# A fitted model's guesses for known or invented materials

[ML-r²SCAN] Sc2Ni2O5 in Pn-3, temp. 300 K: percentage contribution of tunneling to thermal conductivity = 4.2
[ML-r2SCAN+rVV10] Y2Te3 in Immm, temp. 300 K: percentage contribution of tunneling to thermal conductivity = 1.9